| formula | symmetry | system | method | remark | result |
|---|---|---|---|---|---|
| γ-manganese tetraphosphide | - | Si dopant on a P site (Si_P), at the allowed chemical potentials that minimize its formation energy | ML-r2SCAN with HSE06 band edges | further charges may be stable | midgap formation energy 0.4 eV |
| cubic Fe₆P₂F | Fm3̄m | - | ML-r²SCAN | - | formation energy per atom -0.3 eV/atom |
| glassy As₀.₈₂S₀.₁₈ | - | - | ML-r2SCAN+D3 | a learned potential made the glass | ΔE_form 0.1 eV/atom |
| rhombohedral Y₂HBr₄F | R3m | (011̄2) face, from the bulk band edges | ML-r2SCAN+rVV10 | - | ionisation energy 7.2 eV |
| monolayer GaTe on a NiAl(110) electrode | - | - | ML-r2SCAN+rVV10 with HSE06 band edges | this method failed a lab check | φBn 0.6 eV |
| trigonal zirconium tin oxide (ZrSn₂O₆) | P3̄1m | interstitial Cu (Cuᵢ) | an ML model of the study of a defect (r2SCAN, against HSE06's band edges, with one trapped carrier's self-interaction removed) | further charges may be stable | formation energy of the defect with the Fermi level at mid-gap, under growth conditions that favour it 1.1 eV |
| orthorhombic iron cobalt germanide (FeCoGe₂) | Cmmm | (111) face | ML-GGA-PBEsol | - | surface formation energy 1.7 J/m^2 |
| glassy La₀.₅₂Al₀.₃Si₀.₁₈O₁.₅₉ | - | - | ML-r2SCAN+rVV10 | a learned potential made the glass | Young modulus 85 GPa |
| junction between SrSn₀.₇₅Ti₀.₂₅O₃ and Sr₀.₅Ca₀.₅Zr₀.₅Hf₀.₅O₃, (001) orientation, at the in-plane lattice constant of Ba₀.₅Ca₀.₅Zr₀.₇₅Ti₀.₂₅O₃ | - | - | an ML model of a dielectric-dependent hybrid with spin–orbit coupling | this method failed a lab check | VBO (SrSn₀.₇₅Ti₀.₂₅O₃ relative to Sr₀.₅Ca₀.₅Zr₀.₅Hf₀.₅O₃) 0.1 eV |
| YPt2 on AlGaN2(000-1) | - | - | ML-r2SCAN with HSE06 band edges | this method failed a lab check | φBn 1.4 eV |
| monolayer WSe₂ on a Sc(0001) electrode | - | - | ML-r2SCAN+rVV10 with HSE06 band edges | this method failed a lab check | φBn 0.7 eV |
| a-SiO₂/a-HfO₂ (oxide layer: 75% C + 25% Y) | - | - | ML-r²SCAN | a learned potential made the glass; this method failed a lab check; the HfO2 is largely crystalline | Vth change -0.50 V |
| monolayer MoTe₂ on a TaS₂ electrode | - | - | ML-r2SCAN+rVV10 with HSE06 band edges | this method failed a lab check | φBn 1.4 eV |
| rhombohedral sodium vanadium oxide (Na₂V₄O₁₁) | R3̄c | antisite Na on the vanadium sublattice (Na_V), at the allowed chemical potentials that minimize its formation energy | ML-r2SCAN with HSE06 band edges | further charges may be stable | midgap formation energy 4.4 eV |
| orthorhombic calcium indium arsenide (Ca₅In₂As₆) | Pbam | (010) face, from the bulk band edges | ML-r2SCAN+rVV10 | - | ionisation energy 3.0 eV |
| rhombohedral intermetallic Cr₄In | R3̄m | (112̄0) face | ML-r²SCAN | - | surface formation energy 1.7 J/m^2 |